At the ML-HSE06 hybrid DFT level, MoAs2O7 (#205) shows a clamped-ion dielectric permittivity ε(∞) of 3.4.
According to ML-r2SCAN+rVV10, a Fm-3m SrF2(110)/I-42d CdGeAs2(100) junction (remark: this method failed a lab check) has a work of interfacial separation of 0.4 J m⁻².